We used a machine-learned model to estimate what the named method would give for every value below; these are not calculations or measurements. Some random noise has been added.

When chlorine replacing sulfur complexed with sodium at an interstitial site (Cl_S–Na_i) in molybdenite (MoS2) (P6_3/mmc) is treated with ML-predicted HSE06 hybrid DFT, the pairing energy (neutral pair from neutral constituents, energy cost of separating the pair) is 0.3 eV.
According to ML-predicted r2SCAN+rVV10, the relaxed work of separation (impurity left on the energetically preferred surface) for W(110)/HfC(001) (rock salt structure) with a sheet density of 1.0e15 carbon atoms per cm² between film and substrate (remark: this method has passed no lab check, and failed one on pairs that react) equals 3.0 J/m².
Evaluating the interfacial work of separation (both surfaces relaxed, impurity retained by the one that binds it more strongly) for Pd(111)/Si$_3$N$_4$(10$\bar{1}$0) (β-silicon nitride structure) with 1.2e15 atoms/cm² of fluorine between film and substrate (remark: not checked against measurements) with ML-predicted r2SCAN meta-GGA gives 0.8 J/m².
Going by ML-predicted r2SCAN meta-GGA, the solute segregation energy (energy with the dopant at its preferred interface site less that with it in the semiconductor) for bismuth on the Si sublattice at an interface site in the Mo/Si(111) stack (remark: an idealized interface) should be -0.99 eV.
For the interface between Ir(001) and ZrSiO$_4$(100) (zircon structure) containing 0.69 ML of oxygen (remark: not checked against measurements), the relaxed interfacial work of separation at the ML-predicted r2SCAN meta-GGA level of theory is 0.4 J/m².
Evaluating the segregation energy (negative when the best interface site is more stable than a site inside the semiconductor) for iron at an interstitial site located at the Si(110)/Sc$_3$RuC$_4$ (relaxed from COD 4302610) boundary (remark: an idealized interface) with ML-predicted r2SCAN meta-GGA gives -2.1 eV.
For silver at an interstitial site placed at the ZrPt$_3$-on-Si(111) interface (remark: an idealized interface), ML-predicted r2SCAN meta-GGA gives the segregation energy (minimum dopant energy over interface sites minus its energy within the semiconductor) as about -2.3 eV.
Applied to NiGe(011) (MnP structure) covered first with hydrogen at a dose of 2.1e14 cm^-2 and then with RuAl(110) (remark: this method has passed no lab check, and failed one on pairs that react), ML-predicted r2SCAN+rVV10 gives the relaxed work of separation (cost per unit area of detaching the film, with the impurity on the more favourable face) as 2.6 J/m².
Next is the Ni(111)/NiGe(210) (MnP structure) interface with zirconium impurities at 1.2e15 cm⁻² (remark: this method has passed no lab check, and failed one on pairs that react), where ML-predicted r2SCAN+rVV10 puts the film-substrate work of separation (including relaxation, with the impurity remaining on the surface where it is more stable) at 3.54 J/m².
For boron at an interstitial site at the boundary between SiGe(100) and a film of VRh$_3$ (remark: an idealized interface), the ML-predicted r2SCAN meta-GGA segregation energy is -3.45 eV.
Property: relaxed work of separation; system: the Ir(111)/LaPO$_4$(001) (monazite structure) interface after the addition of 8.7 atoms of boron per square nanometre (remark: this method failed a lab check: a work of adhesion's change between two substrates); ML-predicted r2SCAN+rVV10 value: 0.89 J/m².
Density functional theory with ML-predicted r2SCAN meta-GGA puts the dopant segregation energy (positive if the dopant prefers the semiconductor interior to every interface site) for the AuSn (relaxed from COD 1510301)/Si(100) heterointerface hosting the Sn_Si substitutional defect (remark: an idealized interface) at -0.80 eV.
Going by ML-predicted r2SCAN meta-GGA, the dopant segregation energy (positive if the dopant prefers the semiconductor interior to every interface site) for the platinum interstitial at the Si(111) face beneath a layer of La (fcc) (remark: an idealized interface) should be -3.4 eV.
Within ML-predicted HSE06 hybrid DFT, the binding energy (positive if they attract) (between neutral defects) for Mo on Sn's site next to interstitial Zr in alpha-SnO (P4/nmm) comes to 0.4 eV.
As for Pb(001) on RuSi(110) (caesium chloride structure) with 9.8e14 atoms/cm² of hydrogen between them (remark: this method has passed no lab check, and failed one on pairs that react), the relaxed separation work with ML-predicted r2SCAN+rVV10 comes out at about 0.7 J/m².
Going by ML-predicted r2SCAN meta-GGA, the relaxed separation work (lower of the values for leaving the impurity on the film or on the substrate) for the interface between Mo(110) and YF$_3$(010) (β-YF3 structure) containing oxygen at an areal density of 6.0 nm^-2 (remark: not checked against measurements) should be 0.4 J/m².
With exchange and correlation described by ML-predicted r2SCAN meta-GGA, the segregation energy (final minus initial energy as the dopant leaves the semiconductor interior for the best interface site) for an interface between AuGa and SiGe(110) containing the aluminum-on-Si substitution (remark: an idealized interface) is about -0.6 eV.
For the interfacial work of separation of LiF(110) (rock salt structure) coated with Mg(0001), with 6.4 atoms/nm² of fluorine at the boundary (remark: this method failed a lab check: a work of adhesion's change between two substrates), ML-predicted r2SCAN+rVV10 yields 0.7 J/m².
